ML estimates for real and hypothetical materials.

With ML-DFT (r2SCAN), we obtain for Y2MoB6 (Cmcm, No. 63) a first (lowest) plasmon energy of 19.4 eV.
Calculations on Ga7Fe10Ge7 (I4/m, No. 87) with ML-DFT (r2SCAN) yield a first (lowest) plasmon energy of 18.0 eV.
With ML-DFT (r2SCAN), we obtain for Y2Ni4GaBi3 (P-4m2) a first (lowest) plasmon energy of 14.4 eV.
With ML-DFT (r2SCAN), we obtain for Ag7Cu5In (Imm2, No. 44) a first (lowest) plasmon energy of 8.0 eV.
With ML-DFT (r2SCAN), we obtain for Ca4IrAl3 (P4/mmm, No. 123) a first (lowest) plasmon energy of 11.9 eV.
Calculations on Sr2Rh5MgB2 (P4/mbm) with ML-DFT (r2SCAN) yield a first (lowest) plasmon energy of 12.0 eV.
Calculations on Ta2SnW4Au (P2_12_12, No. 18) with ML-DFT (r2SCAN) yield a first (lowest) plasmon energy of 20.0 eV.
With ML-DFT (r2SCAN), we obtain for Zn14Sb3Pt14Au14 (C2/m, No. 12) a first (lowest) plasmon energy of 14.1 eV.
Calculations on Zr3Ti3GaC2N2 (P63/mmc) with ML-DFT (r2SCAN) yield a first (lowest) plasmon energy of 16.1 eV.
With ML-DFT (r2SCAN), we obtain for LaCu5In (I-4m2, No. 119) a first (lowest) plasmon energy of 12.3 eV.
With ML-DFT (r2SCAN), we obtain for La2Mn8Ga (P4/mmm) a first (lowest) plasmon energy of 12.8 eV.
Calculations on La3Cu4Ag2 (C2/m, No. 12) with ML-DFT (r2SCAN) yield a first (lowest) plasmon energy of 11.3 eV.
Calculations on FeB12Ir3Au2 (C2/m, No. 12) with ML-DFT (r2SCAN) yield a first (lowest) plasmon energy of 21.9 eV.
Calculations on Lu8Ge3PS4 (R-3m) with ML-DFT (r2SCAN) yield a first (lowest) plasmon energy of 17.7 eV.
With ML-r2SCAN+rVV10, we obtain for Pd2BiTe (R3m, No. 160) a first (lowest) plasmon energy of 14.5 eV.
With ML-DFT (r2SCAN), we obtain for CoNi3As4 (Pmma, No. 51) a first (lowest) plasmon energy of 20.4 eV.